Approximate values: calculated results with some random noise added.

Turning to a W/F-terminated diamond (111) stack (remark: this method failed its lab check), the approximate r2SCAN with HSE06 band edges hole barrier amounts to about 4.0 eV.
With exchange and correlation described by approximate r2SCAN+rVV10 with HSE06 band edges, the hole barrier for body-centered cubic Na (110)/hexagonal WS<sub>2</sub> (0001) (remark: this method failed a lab check: a barrier's change between two metals on one substrate) is about 0.55 eV.
The hole barrier obtained with approximate r2SCAN with HSE06 band edges for a TiS/4H-SiC (000-1) stack (remark: this method failed its lab check) is about 2.65 eV.
Within approximate r2SCAN with HSE06 band edges, the hole barrier for a NiSb/Ge (111) stack (remark: this method failed its lab check) comes to 0.4 eV.
The approximate r2SCAN with HSE06 band edges prediction for the hole barrier of a BaSi/AlN (0001) stack (remark: this method failed its lab check) is about 4.23 eV.
As for an YSi/GaN (0001) stack (remark: this method failed its lab check), the hole barrier with approximate r2SCAN with HSE06 band edges comes out at about 2.25 eV.
Approximate r2SCAN+rVV10 with HSE06 band edges hole barrier for orthorhombic CrB (010)/hexagonal AcBr<sub>3</sub> (10-11) (remark: this method failed a lab check: a barrier's change between two metals on one substrate): about 3.28 eV.
With exchange and correlation described by approximate r2SCAN+rVV10 with HSE06 band edges, the hole barrier for tetragonal ZrS (001)/trigonal La<sub>2</sub>O<sub>2</sub>S (01-11) (remark: this method failed a lab check: a barrier's change between two metals on one substrate) is 3.01 eV.
With the approximate r2SCAN with HSE06 band edges functional, the hole barrier for a film of crystalline WZrN<sub>2</sub> on amorphous HfSiO<sub>4</sub> (remark: a learned potential made the glass; doubtful) works out to 3.5 eV.
Note on single-layer SnS<sub>2</sub> in contact with In (101) (remark: this method failed a lab check: a barrier's change between two contacts, against spectra): hole barrier with approximate r2SCAN+rVV10 with HSE06 band edges is about 2.45 eV.
